ML estimates for real and hypothetical materials (not calculations)

ML-r2SCAN+rVV10 with HSE06 band edges run on interface between W(110) and orthorhombic perovskite-type YAlO₃(001) finished: electron barrier = 3.13 eV
ML-r²SCAN run on glassy silicon yttrium aluminum oxynitride (Si₀.₄₈Y₀.₄₆Al₀.₀₆O₀.₉₂₅N₀.₅₄₃) (remark: a learned potential made the glass) finished: formation energy = -2.62 eV/atom
ML-r2SCAN with HSE06 band edges run on β-Ca₃Al₂N₄, point defect O_N, growth conditions most conducive to defect formation (remark: further charges may be stable) finished: formation energy with Fermi level in mid gap = 0.53 eV
ML-r2SCAN with HSE06 band edges run on BiRhSe (P2₁3, cubic), point defect N_Se (remark: further charges may be stable) finished: transition level above valence band (0/-1) = 0.53 eV
ML-HSE06 on a learned potential's paths run on Mg₃N₂ (Ia3̄, cubic), interstitial Mg (Mgᵢ) diffusion, ion charge: 2, path: the easiest finished: migration barrier = 1.55 eV
ML-r²SCAN run on Mg₆Ti₂N (112̄0) surface (P3̄m1, trigonal) finished: work function = 3.69 eV
ML-r²SCAN run on Si2RuRhS7 (P4/m) finished: bulk modulus = 37.2 GPa
ML-r2SCAN+rVV10 run on Ta4Ti3Te7 (Amm2), (010) surface finished: surface energy = 0.50 J/m²
ML-r2SCAN+rVV10 run on amorphous Si37Ge26Te37 (remark: a learned potential made the glass) finished: formation energy = 0.12 eV/atom
ML-r²SCAN run on La₂Pd₄SnSb₃ (R3̄m, rhombohedral) finished: plasma frequency = 3.81 eV
ML-HSE06 run on KNaCrCl6 (C2) finished: predicted band gap = 1.48 eV
ML-r²SCAN run on Li₂CaCeTe₄ (P2/m, monoclinic) finished: electron effective mass = 28 electron masses
ML-r2SCAN+rVV10 with HSE06 band edges run on Ru(0001)/CsHgF₃(110) (remark: this method failed a lab check) finished: electron barrier = 0.24 eV
ML-r²SCAN run on In₅Cr₃O₁₂ (Cc, monoclinic) finished: predicted band gap = 1.52 eV
ML-r²SCAN run on ZrZn2NbB4 (Pmm2) finished: shear modulus = 132 GPa
ML-r2SCAN+rVV10 run on DyH₂(111)/MgO(100) junction (remark: this method failed a lab check) finished: work of separation = 0.62 J/m²